compound  method  remark  W_sep (unrelaxed) [J m-2]
amorphous HfO₂–Sr₃W interface  ML-r2SCAN  a learned potential made the glass  2.6
crystalline Cd on amorphous Al2O3 with 4.5 O/nm² between them  ML-r2SCAN  a learned potential made the glass  2.7
amorphous HfSiO₄–crystalline RuHf interface  ML-r2SCAN  a learned potential made the glass  2.8
amorphous HfSiO₄–crystalline HfTaN₂ interface  ML-r2SCAN  a learned potential made the glass  0.8
amorphous HfO₂–crystalline NbTc interface, with 2 O/nm² at the interface  ML-r2SCAN  a learned potential made the glass  3.0
amorphous SiO₂–Si₃Tc interface  ML-r2SCAN  a learned potential made the glass  0.5
amorphous HfSiO₄–AuBa interface, with 7 O/nm² at the interface  ML-r2SCAN  a learned potential made the glass  2.1
amorphous ZrO₂–crystalline ZrVC₂ interface  ML-r2SCAN  a learned potential made the glass  1.9
amorphous HfO₂–crystalline NbWC₂ interface  ML-r2SCAN  a learned potential made the glass  1.6
amorphous Al₂O₃–largely disordered Sr₃Al interface  ML-r2SCAN  a learned potential made the glass  2.9
amorphous Al₂O₃–crystalline Ba₃CuN₄ interface, with 4.5 O/nm² at the interface  ML-r2SCAN  a learned potential made the glass  2.4
amorphous Al₂O₃–Fe₃Ti interface, with 4.5 O/nm² at the interface  ML-r2SCAN  a learned potential made the glass  2.8
crystalline PbC on amorphous HfO2  ML-r2SCAN  a learned potential made the glass  0.7
amorphous ZrO₂–Ni₃Sc interface  ML-r2SCAN  a learned potential made the glass  3.3
amorphous HfSiO₄–TiSi interface  ML-r2SCAN  a learned potential made the glass  1.5
amorphous Al₂O₃–Si₃W interface  ML-r2SCAN  a learned potential made the glass  1.3
amorphous Al₂O₃–crystalline TaW interface  ML-r2SCAN  a learned potential made the glass  3.0
amorphous ZrO₂–NiSi interface  ML-r2SCAN  a learned potential made the glass  1.6
crystalline AlZrN2 on amorphous Al2O3 with 4.5 O/nm² between them  ML-r2SCAN  a learned potential made the glass  4.4
amorphous ZrO₂–crystalline Nb₃YN₄ interface  ML-r2SCAN  a learned potential made the glass  2.3
amorphous Al₂O₃–AlV interface  ML-r2SCAN  a learned potential made the glass  1.5
amorphous SiO₂–NbRe interface  ML-r2SCAN  a learned potential made the glass  2.1
LuTi on amorphous HfO2  ML-r2SCAN  a learned potential made the glass  4.1
crystalline Ti3AlN4 on amorphous ZrO2  ML-r2SCAN  a learned potential made the glass  2.2
amorphous Al₂O₃–largely disordered BaMg interface  ML-r2SCAN  a learned potential made the glass  2.6
amorphous SiO₂–crystalline HfTi interface  ML-r2SCAN  a learned potential made the glass  3.5
HfAl on amorphous Al2O3  ML-r2SCAN  a learned potential made the glass  2.2
amorphous ZrO₂–crystalline Hf₃ScN₄ interface  ML-r2SCAN  a learned potential made the glass  2.9
amorphous HfO₂–HfSn interface  ML-r2SCAN  a learned potential made the glass  1.9
amorphous ZrO₂–largely disordered AuTi interface  ML-r2SCAN  a learned potential made the glass  3.5
Ga3Sr on amorphous ZrO2  ML-r2SCAN  a learned potential made the glass  1.8
amorphous SiO₂–WGa interface  ML-r2SCAN  a learned potential made the glass  0.2